Output of a DFT surrogate (not calculations).

Crystal  Symmetry  Functional  Remark  Minimum lattice thermal conductivity [W/(m K)]
orthorhombic chlorine  Immm  ML-r2SCAN+rVV10  -  0.429
Au2CdZn  Amm2  ML-r2SCAN+rVV10  probably metallic, and in good metals electrons carry most of the heat  0.476
cubic GeV₄O₄S₄  F4̄3m  ML-r²SCAN  -  1.28
hexagonal Li₈TiS₆  P6₃cm  ML-r2SCAN+rVV10  -  1.03
hexagonal Y₅PdIn₃  P6₃/mcm  ML-r²SCAN  probably metallic, and in good metals electrons carry most of the heat  0.531
hexagonal Sr₂Y₆Fe₃Co  P6/mmm  ML-r²SCAN  probably metallic, and in good metals electrons carry most of the heat  0.474
orthorhombic MgGa₄Te₇  I222  ML-r2SCAN+rVV10  -  0.376
orthorhombic SrReB₄  Pbam  ML-r²SCAN  probably metallic, and in good metals electrons carry most of the heat  1.90